Machine-learning estimates, not calculations

Crystal; Symmetry; System; Theory; Result
rhombohedral lanthanum aluminium oxide; -; vacancy–Sn defect pair (VLa–SnLa); surrogate DFT-HSE06; E_bind for (Sn_La-V_La)⁰ formed from Sn_La⁺ + V_La⁻ (> 0 is attractive) 0.58 eV
monoclinic hafnium(IV) oxide; -; Na–La defect pair (NaHf–LaHf); ML-DFT-HSE06; E_bind for (La_Hf-Na_Hf)⁺ formed from La_Hf⁰ + Na_Hf⁺ (> 0 is attractive) 0.8 eV
HfZrO4 (hafnium zirconate); #7; vacancy–Se defect pair (VHf–SeO), ordered alloy phase; estimated DFT-HSE06; E_bind for Fermi level in the middle of the gap (> 0 is attractive) 2.24 eV
β-Si3N4; P63/m; B on Si's site next to Sn on Si's site; ML-DFT-HSE06; E_bind for (B_Si-Sn_Si)³⁻ formed from B_Si⁻ + Sn_Si²⁻ (> 0 is attractive) -0.59 eV
beta-gallium sesquioxide; -; Ni–P defect pair (Ni_i–P_Ga); ML-DFT-HSE06; E_bind for Fermi level at the conduction band minimum (> 0 is attractive) 0.82 eV
AlN (aluminium nitride); -; Y–Ag defect pair (YAl–AgAl); surrogate DFT-HSE06; E_bind for (Ag_Al-Y_Al)⁰ formed from Ag_Al⁰ + Y_Al⁰ (> 0 is attractive) 0.21 eV
Si2N2O (disilicon dinitride oxide); #36; Y–Mg defect pair (YSi–MgSi); estimated DFT-HSE06; E_bind for Fermi level at the valence band maximum (> 0 is attractive) 0.88 eV
2H-moly disulfide; -; Li–Cl defect pair (LiMo–ClS); estimated DFT-HSE06; E_bind for neutral pair from neutral constituents (> 0 is attractive) 2.26 eV
sapphire (aluminum(III) oxide); -; O–Zn defect pair (O_i–Zn_Al); ML-predicted DFT-HSE06; E_bind for (Zn_Al-O_i)²⁺ formed from Zn_Al⁺ + O_i⁺ (> 0 is attractive) 0.37 eV
monoclinic zirconium(IV) oxide; #14; K–Fe defect pair (K_i–Fe_Zr); ML-predicted DFT-HSE06; E_bind for (Fe_Zr-K_i)⁰ formed from Fe_Zr⁻ + K_i⁺ (> 0 is attractive) 0.68 eV
wurtzite GaN; P63mc; Br on N's site next to interstitial Li; ML-predicted DFT-HSE06; E_bind for neutral pair from neutral constituents (> 0 is attractive) 0.23 eV
cubic boron monoarsenide; #216; Na–Al defect pair (NaB–AlB); ML-DFT-HSE06; E_bind for Fermi level at the conduction band minimum (> 0 is attractive) -0.01 eV
4H-carborundum; -; vacancy–Sr defect pair (VSi–SrSi); estimated DFT-HSE06; E_bind for (Sr_Si-V_Si)³⁻ formed from Sr_Si²⁻ + V_Si⁻ (> 0 is attractive) 0.45 eV
Ge (germanium); -; Cr–As defect pair (Cr_i–As_Ge); ML-estimated DFT-HSE06; E_bind for Fermi level at the conduction band minimum (> 0 is attractive) 0.26 eV
α-quartz germanium(IV) oxide; -; Na–F defect pair (Na_i–F_O); estimated DFT-HSE06; E_bind for Fermi level at the host's own trapped hole's level (> 0 is attractive) -0.56 eV
InGaZnO4 (indium gallium zinc oxide); #10; In–Al defect pair (InGa–AlIn), ordered alloy phase; surrogate DFT-HSE06; E_bind for (Al_In-In_Ga)⁺ formed from Al_In⁺ + In_Ga⁰ (> 0 is attractive) 0.16 eV
bixbyite diindium trioxide; #206; Sn–Re defect pair (SnIn–ReIn); ML-estimated DFT-HSE06; E_bind for (Re_In-Sn_In)²⁺ formed from Re_In⁺ + Sn_In⁺ (> 0 is attractive) -0.38 eV
zinc-blende SiGe; F-43m; Pd on Si's site next to Se on Ge's site, an ordered alloy; estimated DFT-HSE06; E_bind for (Pd_Si-Se_Ge)⁻ formed from Pd_Si⁻ + Se_Ge⁰ (> 0 is attractive) 1.45 eV
InP (indium monophosphide); -; F–Si defect pair (F_i–Si_In); ML-predicted DFT-HSE06; E_bind for neutral pair from neutral constituents (> 0 is attractive) 1.6 eV
rutile tin(IV) oxide; #136; Mo–Ag defect pair (MoSn–AgSn); estimated DFT-HSE06; E_bind for (Ag_Sn-Mo_Sn)⁰ formed from Ag_Sn²⁻ + Mo_Sn²⁺ (> 0 is attractive) 2.31 eV
romarchite (tin(II) oxide); -; S–F defect pair (SO–FO); ML-estimated DFT-HSE06; E_bind for neutral pair from neutral constituents (> 0 is attractive) 0.07 eV
c-boron nitride; -; Mg–Ba defect pair (MgB–BaB); surrogate DFT-HSE06; E_bind for (Ba_B-Mg_B)²⁺ formed from Ba_B⁺ + Mg_B⁺ (> 0 is attractive) 1.76 eV
cubic scandium sesquioxide; -; vacancy–S defect pair (VO–SO); estimated DFT-HSE06; E_bind for (S_O-V_O)⁺ formed from S_O⁰ + V_O⁺ (> 0 is attractive) 0.47 eV
hexagonal lanthanum sesquioxide; -; Li–Sr defect pair (Li_i–Sr_La); ML-DFT-HSE06; E_bind for (Sr_La-Li_i)⁺ formed from Sr_La⁰ + Li_i⁺ (> 0 is attractive) 0.22 eV